Approximate values from a learned model for possibly hypothetical materials (not simulated directly)

[ML-HSE06 on a learned potential's paths] YVO4 [P2/c], Y migration by the vacancy mechanism, charge: 3, path: the easiest: activation barrier for hopping = 2.48 eV
[ML-r2SCAN+rVV10] amorphous Si₂₄.₃Hf₉O₆₆.₇ (remark: a learned potential made the glass): mass density = 3.84 g/cm3
[ML-r2SCAN meta-GGA] tetragonal Tb₄Se₅(130) slab [I4/m]: specific surface energy = 0.55 J/m²
[ML-r2SCAN meta-GGA] Ir2TiIn [I4/mmm], (103) surface: workfunction = 4.30 eV
[ML-r2SCAN+rVV10] amorphous Ti₂₃.₇Ge₅.₇Si₄O₆₆.₇ (remark: a learned potential made the glass): mass density = 3.69 g/cm3
[an ML model of a dielectric-dependent hybrid with spin–orbit coupling] CaZr0.75Sn0.25O3/KTa0.5Nb0.5O3 on LSAT(001) (remark: this method failed a lab check): valence band offset ΔE_v (positive if lower in KTa₀.₅Nb₀.₅O₃) = -0.24 eV
[ML-r2SCAN meta-GGA] LaPt/amorphous HfO₂ (remark: a learned potential made the glass; this method failed a lab check): effective work function = 3.39 eV
[ML-HSE06 hybrid DFT] pseudobrookite iron(III) titanate(111) slab, from the bulk band edges: ionization potential = 7.27 eV
[ML-r2SCAN meta-GGA] orthorhombic CaIr₂Si₂(111) slab [Pnma]: specific surface energy = 1.55 J/m²
[ML-r2SCAN meta-GGA] tetragonal NaSrNb₂O₆F [I4̄m2]: ΔH_f = -3.09 eV atom⁻¹
[ML-r2SCAN with HSE06 band edges] ZrIr₃ on Si (001) (remark: this method failed a lab check): n-type Schottky barrier = 0.47 eV
[ML-r2SCAN+rVV10] amorphous Sn₁₉Ba₁₆.₆Ga₄O₆₀.₅ (remark: a learned potential made the glass): Young's modulus (Y) = 65 GPa
[ML-r2SCAN meta-GGA] Nb [Im-3m], dilute Sb solute: enthalpy of solution from the pure element = -1.06 eV
[ML-r2SCAN+rVV10] tetragonal KSn₂Br₅(102) slab [I4/mcm]: ionization potential = 6.27 eV
[ML-r2SCAN meta-GGA] monoclinic Ga₆Fe₄O₁₅ [C2/m]: compression modulus = 174 GPa
[ML-r2SCAN meta-GGA] Mn₃Sr/amorphous ZrO₂ (remark: a learned potential made the glass; this method failed a lab check): effective work function = 3.52 eV
[ML-r2SCAN with HSE06 band edges] La2Sn5 on c-BN(110) (remark: this method failed a lab check): n-type Schottky barrier = 2.16 eV
[ML-r2SCAN+U] cubic YbGa₃Fe₄O₁₂ [Im3̄]: ΔH_f = -2.07 eV atom⁻¹
[ML-r2SCAN+U] hexagonal Na₁₂Cu₇SiO₁₉ [P6₃/mmc]: CBM effective mass = 5.5 m0
[ML-r2SCAN with hybrid band edges] amorphous P0.8Al0.2O2.3 on GaN (remark: a learned potential made the glass; this method failed a lab check): conduction band offset (P₀.₈Al₀.₂O₂.₃ minus GaN) = 4.78 eV
[ML-r2SCAN with HSE06's shift] amorphous AsSbTe (atomic ratio As:Sb:Te = 16:61:23) (remark: a learned potential made the glass; this method failed a lab check): predicted optical gap E_opt from Tauc extrapolation = 0.27 eV
[ML-r2SCAN+rVV10] Li2HgSnTe2Se2 [C2], (100) surface: ionization potential = 5.39 eV
[ML-HSE06 hybrid DFT] monoclinic Si(NH₃)₂F₄ [P2₁/c]: predicted band gap E_g = 8.92 eV
[ML-r2SCAN meta-GGA] cubic Zn₈PtTe₇ [F4̄3m]: shear modulus of elasticity = 24.0 GPa